Estimated by a model fitted to DFT

Compound	Method	Remark	W$_{sep}$ [J/m^2]
Fm-3m TaC(100) on I4/mmm In(110)	ML-estimated r2SCAN+rVV10	-	1.11
LaCuO$_2$(11-20) with a ZnTe(100) overlayer	ML-estimated r2SCAN+rVV10	-	0.92
Pm-3m TiTc(100) on Pm-3m Sc3InN(100)	ML-estimated r2SCAN+rVV10	-	4.95
SmSF(001) with a V$_3$B$_4$(001) overlayer	ML-estimated r2SCAN+rVV10	this method failed a lab check: work of separation	2.1
Fm-3m Rh(110) on F-43m ZnSe(111)B	ML-estimated r2SCAN+rVV10	this method failed a lab check: work of separation	2.01
SnSe$_2$(0001) with an Ir(100) overlayer	ML-estimated r2SCAN+rVV10	this method failed a lab check: work of separation	2.81
Fm-3m Na2O(110) on F-43m CdTe(110)	ML-estimated r2SCAN+rVV10	-	0.47
SnS(100) with a TaB$_2$(10-11) overlayer	ML-estimated r2SCAN+rVV10	this method failed a lab check: work of separation	0.75
Co$_2$Al$_9$(011) with a Mo$_2$GaC(0001) overlayer	ML-estimated r2SCAN+rVV10	-	4.32
Bi$_2$Se$_3$(0001) with a GaGeTe(0001) overlayer	ML-estimated r2SCAN+rVV10	-	0.3
LuMg(100) with an AlB2-type YSi$_2$(10-11) overlayer	ML-estimated r2SCAN+rVV10	-	2.55
Rb$_2$PtC$_2$(10-10) with a Tm(10-10) overlayer	ML-estimated r2SCAN+rVV10	this method failed a lab check: work of separation	0.77
Ga(111) with a Co$_2$FeGa(100) overlayer	ML-estimated r2SCAN+rVV10	-	3.33
Sm$_2$O$_2$S(0001) with a RhTe(10-11) overlayer	ML-estimated r2SCAN+rVV10	this method failed a lab check: work of separation	0.86
Fe$_3$Al$_2$Si$_4$(010) with a Pt$_3$Si(11-1) overlayer	ML-estimated r2SCAN+rVV10	-	3.77
P6/mmm YCu5(10-10) on R-3 MgPdF6(0001)	ML-estimated r2SCAN+rVV10	this method failed a lab check: work of separation	6.95